Neither calculated nor measured, every value below is a machine-learned model's estimate of what the named method would find. Some random noise has been added.

When a film of RuAl (110) on RuB<sub>2</sub> (210) with an amount of H equivalent to 1/3 ML at the interface (remark: this method has passed no lab check, and failed one on pairs that react) is treated with surrogate r²SCAN+rVV10, the film-substrate work of separation (including relaxation, with the impurity remaining on the surface where it is more stable) is 2.9 J/m2.
In this work, the work of separation for the NiAl (110)-on-Ta<sub>2</sub>C (01-11) interface carrying a sheet density of 1.4e15 H atoms per cm² (remark: this method has passed no lab check, and failed one on pairs that react) at the surrogate r²SCAN+rVV10 level is 2.07 J/m2.
Q: What is the surrogate r²SCAN+rVV10 relaxed adhesion energy (work per area to split the interface, minimized over which surface keeps the impurity) for Pd (001) on Y<sub>2</sub>O<sub>3</sub> (110) with Mn at an areal density of 11.4 nm^-2 where the two meet (remark: this method failed a lab check: a work of adhesion's change between two substrates)? A: about 2.4 J/m2.
Surrogate r²SCAN+rVV10 | the Cu (111)/ZrN (110) interface after the addition of Cl at a coverage of 0.18 ML (remark: this method has passed no lab check, and failed one on pairs that react) | impurity-modified work of separation | 0.4 J/m2
What does surrogate r²SCAN+rVV10 give for the interfacial work of separation of the interface between Cr (110) and LaScO<sub>3</sub> (100) containing S at 0.25 monolayer coverage (remark: this method failed a lab check: a work of adhesion's change between two substrates)? 0.9 J/m2.
For Ru (0001) bonded to MoO<sub>2</sub> (-101) with 8.6 atoms of Mg per square nanometre in between (remark: not checked against measurements), the relaxed work of separation (cost per unit area of detaching the film, with the impurity on the more favourable face) expected from surrogate DFT-r2SCAN is about 1.58 J/m2.
With exchange and correlation described by surrogate DFT-r2SCAN, the work of separation (relaxed separated slabs minus the joined interface, per unit area, with the impurity on its preferred side) for the Ba (110)/Sc<sub>2</sub>O<sub>3</sub> (110) stack with 8.8 atoms of H per square nanometre between the layers (remark: not checked against measurements) is about 0.86 J/m2.
Q: What is the surrogate DFT-r2SCAN relaxed separation energy per unit area for Ni (001) in contact with MgTiO<sub>3</sub> (10-14) across an interface containing 0.67 ML of Si (remark: not checked against measurements)? A: 1.14 J/m2.
The short answer is that the surrogate r²SCAN+rVV10 work of separation (relaxed separated slabs minus the joined interface, per unit area, with the impurity on its preferred side) for In (101) in contact with NiSi<sub>2</sub> (110) across an interface containing S at an areal density of 6.8 nm^-2 (remark: this method has passed no lab check, and failed one on pairs that react) is 0.77 J/m2.
Method: surrogate DFT-r2SCAN; property: work of adhesion (energy per area to part the interface into relaxed surfaces, leaving the impurity where the energy is lower); structure: an interface holding 2.4 atoms/nm² of F between RuAl (110) and ScB<sub>2</sub> (10-11) (remark: not checked against measurements); value: about 1.94 J/m2.
Within surrogate r²SCAN+rVV10, the work of separation (relaxed separated slabs minus the joined interface, per unit area, with the impurity on its preferred side) for a layer of Ta (110) on a substrate of tetragonal zirconia-structured ZrO<sub>2</sub> (001) with 2.6e14 atoms/cm² of C sandwiched between them (remark: this method failed a lab check: a work of adhesion's change between two substrates) comes to 2.7 J/m2.
The surrogate DFT-r2SCAN result for the relaxed adhesion energy (work per area to split the interface, minimized over which surface keeps the impurity) of the Tl (0001)/PtCoO<sub>2</sub> (11-20) stack with 1.0e15 S atoms per square centimetre between the layers (remark: not checked against measurements) is 0.9 J/m2.
Next is an interface holding 14.0 atoms of S per square nanometre between Cr (110) and La<sub>2</sub>O<sub>3</sub> (0001) (remark: this method failed a lab check: a work of adhesion's change between two substrates), where surrogate r²SCAN+rVV10 puts the relaxed work of separation (impurity left on the energetically preferred surface) at 0.5 J/m2.
